According to ML-DFT-r2SCAN, CuGa2 on diamond(111) has a specific interface energy γi of 3.14 J/m2.
At the ML-DFT-r2SCAN level, F-terminated diamond(100) contacted by PdGa shows a specific interface energy γi of -2.97 J/m2.
According to ML-DFT-r2SCAN, AlGaAs2(001) contacted by TiIr has a specific interface energy γi of 0.82 J/m2.
According to ML-DFT-r2SCAN, HfSi on F-terminated diamond(110) has a specific interface energy γi of -3.34 J/m2.
At the ML-DFT-r2SCAN level, AlGaN2(0001) contacted by Lu5Si3 shows a specific interface energy γi of -0.22 J/m2.
According to ML-DFT-r2SCAN, CdSe(10-10) contacted by ScGa3 has a specific interface energy γi of -0.28 J/m2.
According to ML-DFT-r2SCAN, 3C-SiC(110) contacted by Lu3Si5 has a specific interface energy γi of 1.78 J/m2.
At the ML-DFT-r2SCAN level, CaAu5 on InGaAs2(001) shows a specific interface energy γi of 0.17 J/m2.